Estimates for ideal, clean interfaces

| Crystal | Functional | Remark | Work of separation [J/m²] |
|---|---|---|---|
| BaMg2P2(10-11) [P-3m1] grown on BaHCl(101) [P4/nmm] | ML-estimated r2SCAN+rVV10 | - | 0.65 |
| Pm-3m YPt3(111) on I4/mmm SnF4(001) | ML-estimated r2SCAN+rVV10 | this method failed a lab check: work of separation | 0.93 |
| BaSnF6(11-20) [R-3] grown on Mg2Sn(111) [Fm-3m] | ML-estimated r2SCAN+rVV10 | - | 0.7 |
| ScB12(111) [Fm-3m] grown on HfW2(111) [Fd-3m] | ML-estimated r2SCAN+rVV10 | - | 7.84 |
| PtSi(011) [Pnma] grown on Fe(100) [Im-3m] | ML-estimated r2SCAN+rVV10 | - | 3.45 |
| interface between Ca(001) and TiO2-terminated SrTiO3(001) | ML-estimated r2SCAN+rVV10 | this method failed a lab check: a work of adhesion's change between two substrates | 2.65 |
| Cu2CdSiTe4(110) [I-42m] grown on Cu2CdGeTe4(110) [I-42m] | ML-estimated r2SCAN+rVV10 | - | 1.21 |
| Ta(110) [Im-3m] grown on BaAgSb(0001) [P6_3/mmc] | ML-estimated r2SCAN+rVV10 | this method failed a lab check: work of separation | 0.7 |
| BAsO4(100) [I-4] grown on PtS(001) [P4_2/mmc] | ML-estimated r2SCAN+rVV10 | - | 0.52 |
| Au(100) [Fm-3m] grown on Pt3Si(110) [C2/m] | ML-estimated r2SCAN+rVV10 | - | 2.72 |
| PtIn2(110) [Fm-3m] grown on Ag2GeS3(100) [Cmc2_1] | ML-estimated r2SCAN+rVV10 | this method failed a lab check: work of separation | 0.79 |
| MoTe2(001) [P2_1/m] grown on ScS(100) [Fm-3m] | ML-estimated r2SCAN+rVV10 | - | 0.75 |
| Ir2Si(001) [Pnma] grown on NaErS2(0001) [R-3m] | ML-estimated r2SCAN+rVV10 | this method failed a lab check: work of separation | 0.67 |
| NaCl(100) [Fm-3m] grown on BaTe(100) [Fm-3m] | ML-estimated r2SCAN+rVV10 | - | 0.27 |
| P63/mcm Sc5Si3(0001) on F-43m ZnS(111)B | ML-estimated r2SCAN+rVV10 | this method failed a lab check: work of separation | 2.27 |
| P-3m1 Ag2F(01-11) on Fm-3m Ar(111) | ML-estimated r2SCAN+rVV10 | this method failed a lab check: work of separation | 0.18 |
| Pnma Ni2Si(001) on I4/mmm CsAuCl3(001) | ML-estimated r2SCAN+rVV10 | this method failed a lab check: work of separation | 0.48 |
| Pb(111) on Ni2Si(100) (Co2Si structure) | ML-estimated r2SCAN+rVV10 | this method has passed no lab check, and failed one on pairs that react | 1.85 |
| ScRh3(111) [Pm-3m] grown on Ir(111) [Fm-3m] | ML-estimated r2SCAN+rVV10 | - | 5.33 |
| interface between Ba(110) and baddeleyite-type HfO2(−111) | ML-estimated r2SCAN+rVV10 | this method failed a lab check: a work of adhesion's change between two substrates | 0.94 |
| Mo(110) [Im-3m] grown on Nb3Te4(10-10) [P6_3/m] | ML-estimated r2SCAN+rVV10 | - | 2.14 |
| CuSe2(010) [Pnnm] grown on FeP2(010) [Pnnm] | ML-estimated r2SCAN+rVV10 | this method failed a lab check: work of separation | 1.44 |
| TiSi(110) [Pnma] grown on RhF3(10-14) [R-3c] | ML-estimated r2SCAN+rVV10 | this method failed a lab check: work of separation | 3.89 |
| GaP(100) [F-43m] grown on Mg2Si(111) [Fm-3m] | ML-estimated r2SCAN+rVV10 | - | 1.35 |